Task: estimate the ML-HSE06 + SOC result for In0.125Al0.3125Ga0.5625N/Cd0.0625Zn0.9375O on Al0.1875Ga0.8125N(0001) (remark: this method failed a lab check).
Answer: conduction band step from the first layer to the second layer -0.53 eV

Task: estimate the ML-HSE06 + SOC result for Hg0.25Zn0.25Mg0.5Se/CdS0.4375Se0.5625 on ZnTe(001) (remark: this method failed a lab check).
Answer: conduction band step from the first layer to the second layer -0.28 eV

Q: What does ML-HSE06 + SOC give for the AlₓGa₁₋ₓAs (x = 0.625)/GaAs₁₋ₓPₓ (x = 0.375) heterojunction on a (001) GaAs substrate (remark: this method failed a lab check)?
A: The conduction band step from the first layer to the second layer is -0.08 eV.

Q: What does ML-HSE06 + SOC give for the HgₓCd₁₋ₓTe (x = 0.5)/MgTe heterojunction on a (110) InSb substrate (remark: this method failed a lab check)?
A: The conduction band step from the first layer to the second layer is 1.54 eV.

Q: What does ML-HSE06 + SOC give for In0.5625Al0.4375As0.3125P0.6875/In0.0625Al0.5625Ga0.375As0.4375Sb0.5625 on InP(001) (remark: this method failed a lab check)?
A: The conduction band step from the first layer to the second layer is 0.32 eV.

Q: What does ML-HSE06 + SOC give for In0.5625Ga0.4375As/AlP0.375Sb0.625 on Al0.5Ga0.5Sb(001) (remark: this method failed a lab check)?
A: The conduction band step from the first layer to the second layer is 0.85 eV.

Q: What does ML-HSE06 + SOC give for the AlₓGa₁₋ₓN (x = 0.125)/InₓAl₁₋ₓN (x = 0.375) heterojunction on a (0001) AlN substrate (remark: this method failed a lab check)?
A: The conduction band step from the first layer to the second layer is -0.66 eV.

Q: What does ML-HSE06 + SOC give for the InₓGa₁₋ₓAs (x = 0.4375)/ZnSe heterojunction on a (001) InP substrate (remark: this method failed a lab check)?
A: The conduction band step from the first layer to the second layer is 0.56 eV.

Q: What does ML-HSE06 + SOC give for the AlSb/InAs₁₋ₓPₓ (x = 0.4375) heterojunction on a (110) GaSb substrate (remark: this method failed a lab check)?
A: The conduction band step from the first layer to the second layer is -1.28 eV.

Task: estimate the ML-HSE06 + SOC result for the In₀.₈₇₅Ga₀.₁₂₅As₀.₄₃₇₅P₀.₅₆₂₅/In₀.₂₅Al₀.₇₅As₀.₇₅Sb₀.₂₅ heterojunction on a (110) Cd₀.₇₅Mg₀.₂₅Se substrate (remark: this method failed a lab check).
Answer: conduction band step from the first layer to the second layer 0.76 eV

Q: What does ML-HSE06 + SOC give for the InₓAl₁₋ₓAs (x = 0.25)/InₓGa₁₋ₓSb (x = 0.0625) heterojunction on a (001) InAs₀.₃₁₂₅P₀.₆₈₇₅ substrate (remark: this method failed a lab check)?
A: The conduction band step from the first layer to the second layer is 0.06 eV.

Task: estimate the ML-HSE06 + SOC result for the GaAs₁₋ₓSbₓ (x = 0.4375)/In₀.₆₈₇₅Ga₀.₃₁₂₅As₀.₃₁₂₅P₀.₆₈₇₅ heterojunction on a (001) AlAs₀.₈₇₅Sb₀.₁₂₅ substrate (remark: this method failed a lab check).
Answer: conduction band step from the first layer to the second layer -0.28 eV

Q: What does ML-HSE06 + SOC give for GaAs/In0.6875Al0.125Ga0.1875As on InP(001) (remark: this method failed a lab check)?
A: The conduction band step from the first layer to the second layer is -0.18 eV.

Task: estimate the ML-HSE06 + SOC result for the Si₀.₂₈₁₂₅Ge₀.₅₉₃₇₅Sn₀.₁₂₅/Ge heterojunction on a (110) Ge substrate (remark: this method failed a lab check).
Answer: conduction band step from the first layer to the second layer 0.06 eV

Task: estimate the ML-HSE06 + SOC result for the ZnTe/MgTe heterojunction on a (001) GaP substrate (remark: this method failed a lab check).
Answer: conduction band step from the first layer to the second layer -0.28 eV

Q: What does ML-HSE06 + SOC give for the InAs₁₋ₓSbₓ (x = 0.0625)/In₀.₃₇₅Al₀.₆₂₅As₀.₆₈₇₅Sb₀.₃₁₂₅ heterojunction on a (001) GaSb substrate (remark: this method failed a lab check)?
A: The conduction band step from the first layer to the second layer is 0.87 eV.

Q: What does ML-HSE06 + SOC give for Al0.6875Ga0.3125Sb/InP on InAs(001) (remark: this method failed a lab check)?
A: The conduction band step from the first layer to the second layer is -0.93 eV.

Q: What does ML-HSE06 + SOC give for In0.125Al0.875N/In0.1875Ga0.8125N on Al0.4375Ga0.5625N(0001) (remark: this method failed a lab check)?
A: The conduction band step from the first layer to the second layer is -1.16 eV.

Task: estimate the ML-HSE06 + SOC result for Zn0.4375Cd0.5625Se/MgSe0.9375Te0.0625 on InP(001) (remark: this method failed a lab check).
Answer: conduction band step from the first layer to the second layer 0.97 eV

Task: estimate the ML-HSE06 + SOC result for the Si₁₋ₓGeₓ (x = 0.90625)/InₓAl₁₋ₓAs (x = 0.125) heterojunction on a (110) Ge substrate (remark: this method failed a lab check).
Answer: conduction band step from the first layer to the second layer 0.05 eV

Q: What does ML-HSE06 + SOC give for the Ge/ZnS₁₋ₓSeₓ (x = 0.75) heterojunction on a (001) In₀.₁₂₅Al₀.₈₇₅As substrate (remark: this method failed a lab check)?
A: The conduction band step from the first layer to the second layer is 0.17 eV.

Q: What does ML-HSE06 + SOC give for the HgₓCd₁₋ₓS (x = 0.125)/Al₀.₁₂₅Ga₀.₈₇₅As₀.₆₂₅Sb₀.₃₇₅ heterojunction on a (110) In₀.₂Ga₀.₈As substrate (remark: this method failed a lab check)?
A: The conduction band step from the first layer to the second layer is 0.80 eV.

Task: estimate the ML-HSE06 + SOC result for the Si₁₋ₓGeₓ (x = 0.75)/Hg₀.₀₆₂₅Zn₀.₇₅Cd₀.₁₈₇₅S₀.₂₅Se₀.₇₅ heterojunction on a (001) Si₀.₂₅Ge₀.₇₅ substrate (remark: this method failed a lab check).
Answer: conduction band step from the first layer to the second layer -0.24 eV

Task: estimate the ML-HSE06 + SOC result for the In₀.₃₁₂₅Al₀.₁₈₇₅Ga₀.₅Sb/InₓGa₁₋ₓAs (x = 0.5) heterojunction on a (001) GaSb substrate (remark: this method failed a lab check).
Answer: conduction band step from the first layer to the second layer -0.93 eV